Calculated results with some random noise added

{"compound": "monoclinic HfO2", "space_group": "P21/c", "system": "Ca on Hf's site next to Mg on Hf's site", "method": "approximate HSE06", "remark": "Ca_Hf–Mg_Hf(-4) may not be converged", "E_bind (Fermi level at the conduction band minimum, positive if bound) [eV]": -0.73}
{"compound": "wurtzite GaN", "space_group": "#186", "system": "F–Li complex (Fᵢ–Li_Ga)", "method": "approximate HSE06", "remark": "Li_Ga–F_i(+1) can rearrange into a lower defect; Li_Ga–F_i(0) can rearrange into a lower defect; Li_Ga–F_i can rearrange into a lower defect", "trap level E_t − E_v (+/0) [eV]": 0.13}
{"compound": "2H-MoS₂", "space_group": "#194", "system": "Se–F complex (Se_S–F_S)", "method": "approximate HSE06", "remark": "F_S–Se_S(0) has its parts in two layers", "E_bind (F_S⁰ + Se_S⁰ → (F_S-Se_S)⁰, positive if bound) [eV]": -0.29}
{"compound": "hexagonal La₂O₃", "space_group": "#164", "system": "Zr–Si complex (Zr_La–Si_La)", "method": "approximate HSE06", "remark": "the host may rearrange around Si_La–Zr_La(+3)", "E_bind (Si_La⁺ + Zr_La⁺ + h⁺ → (Si_La-Zr_La)³⁺, positive if bound) [eV]": 0.48}
{"compound": "cubic GaAs", "system": "Cu–C complex (Cu_Ga–C_As)", "method": "approximate HSE06", "remark": "C_As–Cu_Ga(0) may not be converged", "E_bind (neutral pair from neutral constituents, positive if bound) [eV]": -0.62}
{"compound": "diamond-cubic Si", "system": "diffusion of interstitial Ga, charge state +1", "method": "approximate HSE06", "energy barrier for three-dimensional migration [eV]": 1.53}
{"compound": "4H-SiC", "system": "C–As complex (Cᵢ–As_Si)", "method": "approximate HSE06", "trap level E_t − E_v (3+/2+) [eV]": 0.23}
{"compound": "h-BN", "system": "C–Al complex (C_N–Al_B)", "method": "approximate HSE06", "trap level E_t − E_v (0/-) [eV]": 2.38}
{"compound": "alpha-Al₂O₃", "space_group": "#167", "system": "Ti–C complex (Ti_Al–C_Al)", "method": "approximate HSE06", "remark": "C_Al–Ti_Al(0) has rearranged away from the named sites", "trap level E_t − E_v (2+/0) [eV]": 4.21}
{"compound": "cubic GaP", "system": "vacancy–Si complex (V_Ga–Si_Ga)", "method": "approximate HSE06", "remark": "Si_Ga–v_Ga can rearrange into a lower defect", "trap level E_t − E_v (-/2-) [eV]": 0.32}
{"compound": "cubic Y₂O₃", "space_group": "#206", "system": "Si–Si complex (Si_Y–Si_Y)", "method": "approximate HSE06", "trap depth E_c − E_t (3+/2+) [eV]": 4.88}
{"compound": "baddeleyite (ZrO₂)", "system": "H–Sr complex (Hᵢ–Sr_Zr)", "method": "approximate HSE06", "remark": "the host may rearrange around Sr_Zr–H_i(+1)", "trap level E_t − E_v (+/-) [eV]": 1.35}
{"compound": "alpha-quartz SiO₂", "space_group": "#154", "system": "O–H complex (Oᵢ–Hᵢ)", "method": "approximate HSE06", "remark": "H_i–O_i(-3) may not be converged; at or just beyond a band edge in HSE06", "trap level E_t − E_v (-/3-) [eV]": 7.75}
{"compound": "ordered crystalline InGaZnO₄", "system": "diffusion of interstitial Ag, charge state +2, unpaired electrons: 1", "method": "approximate r²SCAN", "remark": "In r2SCAN a form with the displaced host atom further from the guest, or the host further rearranged, lies up to 0.2 eV below the lowest compact form", "migration barrier E_m in the [0 1 0] direction [eV]": 0.85}
{"compound": "cubic In₂O₃", "system": "H–H complex (Hᵢ–Hᵢ)", "method": "approximate HSE06", "E_bind (Hᵢ⁺ + Hᵢ⁺ → (Hᵢ-Hᵢ)²⁺, positive if bound) [eV]": -0.06}
{"compound": "C", "space_group": "Fd-3m", "system": "B on C's site next to interstitial H", "method": "approximate HSE06", "E_bind (neutral pair from neutral constituents, positive if bound) [eV]": 4.42}
{"compound": "SnO", "space_group": "P4/nmm", "system": "N migration by the vacancy mechanism, tetragonal, on O's site, paired with a vacancy of O, charge +1", "method": "approximate r²SCAN", "migration energy for two-dimensional diffusion in the (0 0 1) plane [eV]": 1.06}
{"compound": "zinc-blende ZnSe", "system": "diffusion of interstitial Sb, charge state +3", "method": "approximate HSE06", "energy barrier for three-dimensional migration [eV]": 0.01}
{"compound": "ZrSiO₄", "space_group": "#141", "system": "H–vacancy complex (Hᵢ–V_O)", "method": "approximate HSE06", "remark": "the atom fills the vacancy", "trap level E_t − E_v (+/-) [eV]": 5.3}
{"compound": "Cu", "space_group": "Fm-3m", "system": "Pt migration by the vacancy mechanism, fcc, on Cu's site, paired with a vacancy of Cu", "method": "approximate r²SCAN", "energy barrier for three-dimensional migration [eV]": 0.99}
{"compound": "MgO", "space_group": "Fm-3m", "system": "F migration by the vacancy mechanism, rock-salt, on O's site, paired with a vacancy of O, charge +1", "method": "approximate r²SCAN", "remark": "At the highest saddle the closed shell isn't the lowest electronic state", "energy barrier for three-dimensional migration [eV]": 4.03}
{"compound": "diamond-cubic Ge", "system": "diffusion of interstitial N, charge state +1", "method": "approximate r²SCAN", "remark": "The final single points moved r2SCAN's barrier by -0.13 eV, so it depends on the k-points, or on which electronic state a run finds", "energy barrier for three-dimensional migration [eV]": 0.97}
{"compound": "HfZrO₄", "space_group": "#7", "system": "N–C complex (N_O–C_O), alloy with ordered site occupancy", "method": "approximate HSE06", "remark": "the host may rearrange around C_O(+4); a level of C_O–N_O may be missing", "E_bind (C_O⁴⁺ + N_O⁻ → (C_O-N_O)³⁺, positive if bound) [eV]": 2.48}